None of the values below was calculated or measured; each is a machine-learned estimate of what the named method would yield. Some random noise has been added.

With exchange and correlation described by surrogate HSE06, the binding energy (positive if they attract) (between neutral defects) for substitutional H on the As site adjacent to an interstitial W atom in B3 aluminum arsenide is 1.7 eV.
With the surrogate HSE06 functional, the binding energy (positive if they attract) (between neutral defects) for As on O's site next to interstitial Ti in HfZrO4 (Pc, an ordered alloy) works out to 3.60 eV.
Applied to a F–Te defect pair (F_O–Te_O) in m-hafnium oxide, surrogate HSE06 gives the association energy (energy released on pairing) for neutral defects as about -0.3 eV.
For reference, the surrogate HSE06 pair binding energy for neutral pair from neutral constituents (> 0 is attractive) for the complex formed by Sr replacing Si and interstitial Hf (Sr_Si–Hf_i) in 4H-CSi (#186) is about 4.4 eV.
For a bismuth–titanium defect pair (BiN–TiSi) in beta-Si₃N₄, the binding energy of the complex (positive = bound) for neutral defects expected from surrogate HSE06 is about 1.16 eV.
System: the (Au_{W}–S_{Se}) defect complex in 2H-tungsten diselenide (P6_3/mmc, hexagonal); functional: surrogate HSE06; pair binding energy (neutral defects, positive if bound): 0.23 eV.
Surrogate HSE06 puts the binding energy Eb (neutral pair from neutral constituents, energy released on pairing) for Be on Ga's site next to Nb on Zn's site in InGaZnO4 (P2/m, an ordered alloy) at about 4.31 eV.
Turning to Br on O's site next to interstitial O in ZrSiO4 (I41/amd), the surrogate HSE06 E_b (neutral pair from neutral constituents, energy released on pairing) amounts to 2.8 eV.
For the (Ag(i) + N(Sb)) complex in zincblende gallium antimonide, we find the surrogate HSE06 binding energy Eb for neutral defects (isolated defects minus complex) to be 0.7 eV.
For reference, the surrogate HSE06 complex binding energy for neutral defects (energy cost of separating the pair) for an In vacancy paired with the Cr interstitial in CuAu-type In0.5Ga0.5As (ordered alloy) is 3.9 eV.
